Rough figures, taken from calculations and perturbed at random

We ran approximate HSE06 on Nb on Hf's site next to interstitial H in monoclinic HfO2 [P21/c] and found that its complex binding energy (Nb_Hf (q = 0) + H_i (q = -1) → (Nb_Hf–H_i) (q = -1), isolated defects minus complex) is 0.16 eV.
When an oxygen divacancy in baddeleyite (zirconium oxide) is calculated with approximate HSE06, the complex binding energy (neutral defects, isolated defects minus complex) is 0.27 eV.
When Si substituting for Ga complexed with a N self-interstitial in gallium(III) nitride is calculated with approximate HSE06, the complex binding energy (Fermi level at the conduction band minimum, isolated defects minus complex) is 1.42 eV.
We ran approximate HSE06 on B substituting for C complexed with B substituting for C in 4H-carborundum and found that its complex binding energy (B_C (q = 0) + B_C (q = 0) → (B_C–B_C) (q = 0), isolated defects minus complex) is 1.25 eV.
We ran approximate HSE06 on Mg substituting for Al complexed with N substituting for O in theta-aluminium oxide [C2/m] and found that its complex binding energy (Mg_Al (q = -1) + N_O (q = 0) → (Mg_Al–N_O) (q = -1), isolated defects minus complex) is -0.24 eV.
We ran approximate HSE06 on S on Si's site next to interstitial C in diamond cubic Si [Fd-3m] (remark: S_Si–C_i(0) can rearrange into a lower defect; S_Si–C_i(0) has rearranged away from the named sites; S_Si–C_i can rearrange into a lower defect) and found that its complex binding energy (S_Si (q = 0) + C_i (q = 0) → (S_Si–C_i) (q = 0), isolated defects minus complex) is 3 eV.
We ran approximate HSE06 on C substituting for O complexed with Y substituting for Zr in hafnium zirconate [Pc] (modeled as an ordered alloy) and found that its complex binding energy (neutral defects, isolated defects minus complex) is 2.12 eV.
We ran approximate HSE06 on B on Ge's site next to P on Ge's site in zinc-blende SiGe [F-43m] (an ordered alloy) and found that its complex binding energy (B_Ge (q = -1) + P_Ge (q = +1) → (B_Ge–P_Ge) (q = 0), isolated defects minus complex) is 0.26 eV.